| Formula | Symmetry | System | Method | E_f [eV] |
|---|---|---|---|---|
| CuNb2O5 | Cmcm | neutral O vacancy, O-rich | ML-r²SCAN | 4.55 |
| Cu2MgSe2 (copper magnesium selenide) | P-3m1, #164 | neutral Se-site vacancy (V_Se), Se-rich | ML-r2SCAN+rVV10 | 2.82 |
| Ba3Sn2S5 (barium tin sulfide) | P1, #1 | neutral S-site vacancy (V_S), S-rich | ML-r2SCAN+rVV10 | 2.80 |
| Cu2Ti3O8 (copper titanium oxide) | C2/m, #12 | neutral O-site vacancy (V_O), O-rich | ML-r²SCAN | 3.01 |
| ScTi3In2N2 (scandium titanium indium nitride) | P3m1, #156 | neutral Sc-site vacancy (V_Sc), Sc-rich | ML-r²SCAN | 3.31 |
| AmNiO2 | P4/mmm | neutral O vacancy, O-rich | ML-r2SCAN+U | 5.09 |
| SrZr4N6 (strontium zirconium nitride) | P2_1/m, #11 | neutral N-site vacancy (V_N), N-rich | ML-r²SCAN | 2.72 |
| Ba3Sb2Se7 | C2/c, #15 | neutral Se-site vacancy (V_Se), Se-rich | ML-r2SCAN+rVV10 | 0.69 |
| NbTi2N (niobium titanium nitride) | Cmmm, #65 | neutral Nb-site vacancy (V_Nb), Nb-rich | ML-r²SCAN | 3.56 |
| Ba8Au2S (barium gold sulfide) | C2/m, #12 | neutral Ba-site vacancy (V_Ba), Ba-rich | ML-r²SCAN | 1.09 |
| SeO2 | Pba2, #32 | neutral O-site vacancy (V_O), O-rich | ML-r²SCAN | 1.79 |
| Pd3AlC (palladium aluminum carbide) | Pm-3m, #221 | neutral Al-site vacancy (V_Al), Al-rich | ML-r²SCAN | 1.37 |